Al$_4$Te$_3$ (Pnnm, no. 58) was studied in ML-r2SCAN+rVV10, where its conduction-band effective mass along c equals 0.263 mₑ.
Within ML-r2SCAN+U and HSE06, Ag$_2$Mg$_3$F$_8$ (C2/m, no. 12) is found to have a centre of the most intense infrared absorption band of 412 cm⁻¹.
A Sn vacancy defect in SnSe$_2$ (P6$_2$22, no. 180) (growth conditions giving the lowest defect formation energy) was studied in ML-r2SCAN+rVV10 with HSE06 band edges (remark: further charges may be stable), where its formation energy (charge -1, Fermi level at VBM) equals 2.70 eV.
Within ML-r2SCAN+rVV10 shifted to the HSE06 gap, (Se$_2$H$_6$)$_2$(Se$_2$H$_5$)$_2$(P$_6$O$_{18}$) (P$\bar{1}$, no. 2) is found to have a birefringence in the long-wavelength limit of 0.134.
Within ML-r2SCAN+rVV10 with HSE06 band edges, Se vacancy in Ga2SSe2 (I41md) (in the growth that favours it most) (remark: further charges may be stable) is found to have a formation energy (charge +2, Fermi level at VBM) of 0.71 eV.
Within ML-r²SCAN, Ca$_2$Rh (C2/m, no. 12) is found to have a reflectance at 450 nm of 47.4 %.
Mg on Cu's site in Cu2ZnSnSe4 (I-4) (in the growth that favours it most) was studied in ML-r2SCAN with HSE06 band edges (remark: further charges may be stable), where its formation energy (charge 0, Fermi level at VBM) equals 0.75 eV.
tetragonal MoO$_2$(100)/CuInSe$_2$(101) was studied in ML-r2SCAN+rVV10, where its shortest nearest-neighbor distance across the interface equals 2.12 Å.